# Output of a DFT surrogate for materials that may not exist

We ran an ML model of a dielectric-dependent hybrid with spin–orbit coupling on the interface of PbHfO3 with CaxPb1−xSnO3 (x = 0.5) grown on Sr0.5Pb0.5SnO3(001) (remark: this method failed a lab check) and found that its ΔEc (Ca0.5Pb0.5SnO3 relative to PbHfO3) is -0.3 eV.

We ran an ML model of a dielectric-dependent hybrid with spin–orbit coupling on β-Al1.5Ga0.5O3/β-Al1.25In0.25Ga0.5O3 on β-Al1.25Ga0.75O3(−201) (remark: this method failed a lab check) and found that its ΔEc (β-Al1.25In0.25Ga0.5O3 relative to β-Al1.5Ga0.5O3) is -0.6 eV.

When the interface of CaHfxSn1−xO3 (x = 0.25) with BaZrxTi1−xO3 (x = 0.75) grown on Ba0.5Sr0.5Sn0.25Ge0.75O3(001) is calculated with an ML model of a dielectric-dependent hybrid with spin–orbit coupling (remark: this method failed a lab check), the ΔEc (BaZr0.75Ti0.25O3 relative to CaHf0.25Sn0.75O3) is -0.9 eV.

When the interface of β-InGaO3 with β-Al0.25In0.25Ga1.5O3 grown on β-In0.25Ga1.75O3(010) is calculated with an ML model of a dielectric-dependent hybrid with spin–orbit coupling (remark: this method failed a lab check), the ΔEc (β-Al0.25In0.25Ga1.5O3 relative to β-InGaO3) is 0.7 eV.

We ran an ML model of a dielectric-dependent hybrid with spin–orbit coupling on the interface of β-Al0.5In0.25Ga1.25O3 with β-Al1.25In0.5Ga0.25O3 grown on β-AlGaO3(−201) (remark: this method failed a lab check) and found that its ΔEc (β-Al1.25In0.5Ga0.25O3 relative to β-Al0.5In0.25Ga1.25O3) is 0.3 eV.

We ran an ML model of a dielectric-dependent hybrid with spin–orbit coupling on the interface of CaSnO3 with SrZrxHf1−xO3 (x = 0.5) grown on SrTiO3(001) (remark: this method failed a lab check) and found that its ΔEc (SrZr0.5Hf0.5O3 relative to CaSnO3) is 1.4 eV.

We ran an ML model of a dielectric-dependent hybrid with spin–orbit coupling on PbSnO3/Ba0.5Ca0.5TiO3 on NdScO3(001) (remark: this method failed a lab check) and found that its ΔEc (Ba0.5Ca0.5TiO3 relative to PbSnO3) is -0.2 eV.

When the interface of β-Al0.5In0.25Ga1.25O3 with β-AlInxGa1−xO3 (x = 0.25) grown on β-Al0.25In0.5Ga1.25O3(010) is calculated with an ML model of a dielectric-dependent hybrid with spin–orbit coupling (remark: this method failed a lab check), the ΔEc (β-AlIn0.25Ga0.75O3 relative to β-Al0.5In0.25Ga1.25O3) is 0.4 eV.

When the interface of PbTiO3 with LaLuO3 grown on K0.5Na0.5Ta0.25Nb0.75O3(001) is calculated with an ML model of a dielectric-dependent hybrid with spin–orbit coupling (remark: this method failed a lab check), the ΔEc (LaLuO3 relative to PbTiO3) is 3.6 eV.

When β-Al0.75In0.5Ga0.75O3/β-In0.5Ga1.5O3 on β-Al1.25Ga0.75O3(010) is calculated with an ML model of a dielectric-dependent hybrid with spin–orbit coupling (remark: this method failed a lab check), the ΔEc (β-In0.5Ga1.5O3 relative to β-Al0.75In0.5Ga0.75O3) is -0.5 eV.

When the interface of β-(AlxGa1−x)2O3 (x = 0.25) with β-Al0.25In0.25Ga1.5O3 grown on β-In0.25Ga1.75O3(010) is calculated with an ML model of a dielectric-dependent hybrid with spin–orbit coupling (remark: this method failed a lab check), the ΔEc (β-Al0.25In0.25Ga1.5O3 relative to β-Al0.5Ga1.5O3) is -0.4 eV.

We ran an ML model of a dielectric-dependent hybrid with spin–orbit coupling on the interface of LaScxIn1−xO3 (x = 0.75) with BaZrO3 grown on BaSnO3(001) (remark: this method failed a lab check) and found that its ΔEc (BaZrO3 relative to LaSc0.75In0.25O3) is -1.4 eV.

When β-Al0.5Ga1.5O3/β-Al0.75In0.25GaO3 on β-In0.25Ga1.75O3(001) is calculated with an ML model of a dielectric-dependent hybrid with spin–orbit coupling (remark: this method failed a lab check), the ΔEc (β-Al0.75In0.25GaO3 relative to β-Al0.5Ga1.5O3) is 0.1 eV.

When the interface of CaHfO3 with LaxBi1−xScO3 (x = 0.5) grown on NdScO3(001) is calculated with an ML model of a dielectric-dependent hybrid with spin–orbit coupling (remark: this method failed a lab check), the ΔEc (La0.5Bi0.5ScO3 relative to CaHfO3) is -1.6 eV.

We ran an ML model of a dielectric-dependent hybrid with spin–orbit coupling on the interface of β-Ga2O3 with β-LuInxY1−xO3 (x = 0.25) grown on β-Ga2O3(010) (remark: this method failed a lab check) and found that its ΔEc (β-LuIn0.25Y0.75O3 relative to β-Ga2O3) is 1.6 eV.

We ran an ML model of a dielectric-dependent hybrid with spin–orbit coupling on the interface of KTaO3 with NaTaO3 grown on LaInO3(001) (remark: this method failed a lab check) and found that its ΔEc (NaTaO3 relative to KTaO3) is 0.2 eV.

When K0.5Na0.5SbO3/PbTiO3 on KNb0.75Sb0.25O3(001) is calculated with an ML model of a dielectric-dependent hybrid with spin–orbit coupling (remark: this method failed a lab check), the ΔEc (PbTiO3 relative to K0.5Na0.5SbO3) is 2.0 eV.

We ran an ML model of a dielectric-dependent hybrid with spin–orbit coupling on the interface of β-Ga2O3 with β-Al0.25In0.5Ga1.25O3 grown on β-Ga2O3(001) (remark: this method failed a lab check) and found that its ΔEc (β-Al0.25In0.5Ga1.25O3 relative to β-Ga2O3) is -0.2 eV.

When the interface of Sr0.5Ca0.5Zr0.5Ti0.5O3 with PbZrxTi1−xO3 (x = 0.25) grown on Sr0.5Pb0.5Hf0.5Sn0.5O3(001) is calculated with an ML model of a dielectric-dependent hybrid with spin–orbit coupling (remark: this method failed a lab check), the ΔEc (PbZr0.25Ti0.75O3 relative to Sr0.5Ca0.5Zr0.5Ti0.5O3) is -0.9 eV.

We ran an ML model of a dielectric-dependent hybrid with spin–orbit coupling on the interface of β-(AlxGa1−x)2O3 (x = 0.25) with β-In2O3 grown on β-Al0.75Ga1.25O3(001) (remark: this method failed a lab check) and found that its ΔEc (β-In2O3 relative to β-Al0.5Ga1.5O3) is -1.7 eV.

When the interface of β-(InxGa1−x)2O3 (x = 0.25) with β-Al1.25In0.25Ga0.5O3 grown on β-Al0.5Ga1.5O3(001) is calculated with an ML model of a dielectric-dependent hybrid with spin–orbit coupling (remark: this method failed a lab check), the ΔEc (β-Al1.25In0.25Ga0.5O3 relative to β-In0.5Ga1.5O3) is 1.0 eV.

We ran an ML model of a dielectric-dependent hybrid with spin–orbit coupling on β-Al0.5In0.5GaO3/β-AlIn0.5Ga0.5O3 on β-In0.25Ga1.75O3(010) (remark: this method failed a lab check) and found that its ΔEc (β-AlIn0.5Ga0.5O3 relative to β-Al0.5In0.5GaO3) is 0.2 eV.

We ran an ML model of a dielectric-dependent hybrid with spin–orbit coupling on the interface of PbZrO3 with BaxSr1−xTiO3 (x = 0.5) grown on CaZr0.5Ge0.5O3(001) (remark: this method failed a lab check) and found that its ΔEc (Ba0.5Sr0.5TiO3 relative to PbZrO3) is -0.5 eV.

We ran an ML model of a dielectric-dependent hybrid with spin–orbit coupling on the interface of K0.5Ag0.5Ta0.75Nb0.25O3 with SrTiO3 grown on Ba0.5Ca0.5TiO3(001) (remark: this method failed a lab check) and found that its ΔEc (SrTiO3 relative to K0.5Ag0.5Ta0.75Nb0.25O3) is 0.2 eV.